Machine-learning estimates for materials that may not exist (not simulated directly).

a VIr/Ge (001) Schottky contact was studied in ML-r²SCAN, where its interface energy equals 1.06 J/m². Within ML-r²SCAN, a Ta$_2$AlC/Cd$_2$SeTe (001) Schottky contact is found to have an interface energy of 0.35 J/m². Within ML-r²SCAN, Zr3Cu4Si2 on CdS(10-10) is found to have an interface energy of -0.35 J/m². Within ML-r²SCAN, Ti3Ir on Ga2AsP(110) is found to have an interface energy of 0.08 J/m². Within ML-r²SCAN, a MgIn/Si (001) Schottky contact, with Ba segregation is found to have an interface energy of 0.53 J/m². Within ML-r²SCAN, Pd on AlAs(110) is found to have an interface energy of -1.74 J/m². Within ML-r²SCAN, a Ti$_3$Ir/GaAs (110) Schottky contact is found to have an interface energy of 0.17 J/m². Within ML-r²SCAN, a Ta$_2$AlC/InP (110) Schottky contact is found to have an interface energy of 0.50 J/m².